Learned estimates of DFT results for real and hypothetical materials (not calculations)

When O vacancy in MgP2O6 (C2/c) is calculated with ML-DD-RSH-CAM (remark: further charges may be stable), the charge-state transition level (0/−1) referenced to the VBM is 8.55 eV.
When a native F interstitial in RbY3F10 (Fm-3m, cubic) is calculated with ML-r2SCAN with HSE06 band edges (remark: further charges may be stable), the charge-state transition level (0/−1) referenced to the VBM is 2.11 eV.
We ran ML-r2SCAN with HSE06 band edges on Cr substituting for Ga in CdGa4As4Se (R3m, rhombohedral) (remark: further charges may be stable) and found that its charge-state transition level (0/−1) referenced to the VBM is 0.76 eV.
We ran ML-DD-RSH-CAM on Li on Sr's site in SrCa4O5 (C2/m) (remark: further charges may be stable) and found that its charge-state transition level (0/−1) referenced to the VBM is 1.80 eV.